Machine-learning estimates, not calculations

formula	theory	remark	work of separation [J/m²]
MoC (10-10) deposited on CaZrO3 (010)	ML-estimated r2SCAN+rVV10	this method failed a lab check: work of separation	1.64
KNbO3 (100) deposited on cubic PbTiO3 (100)	ML-estimated r2SCAN+rVV10	-	1.09
P63mc ZnO(0001)B on Fm-3m CeO2(111)	ML-estimated r2SCAN+rVV10	-	1.68
HfTe5 (010) deposited on CoPt (001)	ML-estimated r2SCAN+rVV10	-	1.61
MoP (0001) deposited on Cu2ZnSiS4 (010)	ML-estimated r2SCAN+rVV10	this method failed a lab check: work of separation	2.12
F-43m AlP(100) on F-43m GaAs(100)	ML-estimated r2SCAN+rVV10	-	2.3
P63/mmc Co(0001) on P-3m1 Ag2F(10-10)	ML-estimated r2SCAN+rVV10	-	1.81
ZrMo2 (111) deposited on Ru (10-11)	ML-estimated r2SCAN+rVV10	-	6.17
Bi (0001) deposited on Nb3S4 (10-10)	ML-estimated r2SCAN+rVV10	-	0.96
Fm-3m Co2MnAl(100) on Cmcm YSi(001)	ML-estimated r2SCAN+rVV10	-	2.97
Ce (001)/Si2N2O (010) (sinoite type) interface	ML-estimated r2SCAN+rVV10	this method failed its lab check	2.68
Cu (110) deposited on Ba4Sb2O (001)	ML-estimated r2SCAN+rVV10	this method failed a lab check: work of separation	1.31
NbSi2 (0001) deposited on Th (100)	ML-estimated r2SCAN+rVV10	-	2.92
AlTi4N3 (0001) deposited on PtSi (011)	ML-estimated r2SCAN+rVV10	-	4.09
P63/mcm Y5Si3(0001) on P63/mmc SrCuAs(11-20)	ML-estimated r2SCAN+rVV10	this method failed a lab check: work of separation	1.81
LaSb (100) deposited on FeRh (110)	ML-estimated r2SCAN+rVV10	-	1.98
P63/mmc Zr(10-11) on P-421c Pd4S(100)	ML-estimated r2SCAN+rVV10	-	4.63
IrO2 (110) deposited on RbCl (100)	ML-estimated r2SCAN+rVV10	this method failed a lab check: work of separation	0.8
RbNdS2 (0001) deposited on hexagonal CdSe (0001)A	ML-estimated r2SCAN+rVV10	-	0.29
Au (111) deposited on monoclinic HfZrO4 (102) [ferroelectric hafnia (210)]	ML-estimated r2SCAN+rVV10	this method failed a lab check: work of separation	0.86
Ru4Si3 (001) deposited on Cu3Al (001)	ML-estimated r2SCAN+rVV10	-	4.07
Nb3Au (111) deposited on ZrGe2 (010)	ML-estimated r2SCAN+rVV10	-	3.65
HfRu (100) deposited on Cr3C (011)	ML-estimated r2SCAN+rVV10	-	5.08
V (110) deposited on Pb (111)	ML-estimated r2SCAN+rVV10	-	2.41
SrBiO3 (10-1) deposited on AlInAs2 (112) [zincblende (110)]	ML-estimated r2SCAN+rVV10	-	2
Ti5Si3 (10-10) deposited on Ni2Ge (100)	ML-estimated r2SCAN+rVV10	-	3.92
BaTe (100) deposited on hexagonal GaN (10-10)	ML-estimated r2SCAN+rVV10	-	1.39
Pm-3m VIr3(100) on P63mc ZnO(11-20)	ML-estimated r2SCAN+rVV10	this method failed a lab check: work of separation	3.21
ZnCN2 (110) deposited on cubic CuI (110)	ML-estimated r2SCAN+rVV10	-	0.41
Li (100) deposited on P2O5 (100)	ML-estimated r2SCAN+rVV10	this method failed a lab check: work of separation	1.09
Fm-3m Rb2Te(111) on P42/nmc HfO2(101)	ML-estimated r2SCAN+rVV10	-	0.3
HfS2 (0001) deposited on CdTe (111)A	ML-estimated r2SCAN+rVV10	-	0.3